Neural-network predictions for real and hypothetical materials.

1. HgAsP (P41212, no. 92): ML-HSE06 predicted band gap Eg 1.1 eV
2. Co2Hf3Sn(PO4)6 (P1, no. 1): ML-HSE06 predicted band gap Eg 3.6 eV
3. CuAl2Se3O (P1, no. 1): ML-HSE06 predicted band gap Eg 0.2 eV
4. PbMg7Au24O32 (Fmm2): ML-HSEsol predicted band gap Eg 0.7 eV